Estimates, from a fitted model

# ML-estimated Debye temperature [K]; ML-estimated ΔH_f [eV/atom]
MgFe2Sb2: 270 -0.16
ScSeCu4: 290 -0.44
Ni5PbSi: 340 -0.24
HfNb2Sn3: 270 -0.38
Au2Pd: 210 -0.09
Ce2B (Fm-3m): 210 -0.27
EuWO3: 390 -2.67
BaMn1.54Fe0.46As2 (I4/mmm): 260 -0.78
ZnPd3S6: 250 -0.42
Sr2Ca2Ni(SeO)2: 280 -2.31
CLi6Mo6 (Fd-3m): 380 0.06
La0.85Al0.15N0.94: 360 -1.58
CeLiGe: 280 -0.72
FeBP2: 710 -0.45
HfNbSi: 380 -0.78
LiLaFeAsP: 300 -1.03
LuPtSi3: 340 -0.76
LaH3Pt7 (R-3c): 230 -0.41
Sr2CuTe0.1Se0.9O6: 380 -2.02
BiPtIn: 180 -0.41
Cd2Sn: 180 -0.01
YLi2B2C: 630 -0.49
CoTe1.6S0.4: 290 -0.32
Gd2Hf2S7: 290 -2.05
Co0.9Pt1.1: 310 -0.10
Y3Al2.5Ga2.5O12: 640 -3.30
CsTePtB6: 390 -0.29
Lu2GaTi2: 260 -0.34
YF6Sn6 (P6/mmm): 220 -2.01
OsIn2Si2: 310 -0.17
KMg2Na2H7: 540 -0.32
Nb0.9Ti0.1: 260 -0.04